## MgTaSi glass (atomic ratio Mg:Ta:Si = 54:20:26)
ML-r2SCAN meta-GGA results
remark: a learned potential made the glass; the modulus is about 15% above a fully relaxed glass's
Young's modulus of elasticity: 82 GPa

## FeWB glass (atomic ratio Fe:W:B = 54:24:22)
ML-r2SCAN meta-GGA results
remark: a learned potential made the glass; the modulus is about 15% above a fully relaxed glass's
Young's modulus of elasticity: 199 GPa

## amorphous Bi₂₂.₂Al₁₁.₃Si₅.₄O₆₁.₁
ML-r2SCAN+rVV10 results
remark: a learned potential made the glass
Young's modulus of elasticity: 61 GPa

## a-Si$_{0.79}$K$_{0.12}$Ti$_{0.09}$O$_{1.82}$
ML-r2SCAN+rVV10 results
remark: a learned potential made the glass
Young's modulus of elasticity: 52.6 GPa